Rough figures, taken from calculations and perturbed at random

We ran approximate HSE06 on the C_O-Hf_Al complex in α-Al2O3 and found that its (+1/0) level measured from the valence band maximum is 3.23 eV.

When the F-on-N substitution next to one F atom in place of a host N atom in alpha-GaN is calculated with approximate HSE06, the position of the +2/0 level above the VBM is 2.53 eV.